Calculated results with some random noise added

approximate HSE06 run on α-Al₂O₃ in R3̄c, defect pair of a fluorine-on-oxygen substitution and a nitrogen-on-oxygen substitution (FO–NO) finished: association energy ((F(O)-N(O))[0] from F(O)[+] + N(O)[−], positive means attraction) = 0.45 eV
approximate HSE06 run on rutile GeO2 in P42/mnm, vacancy of O next to a vacancy of O (remark: v_O–v_O(+4) may not be converged) finished: association energy (E_F at the VBM, positive means attraction) = -0.75 eV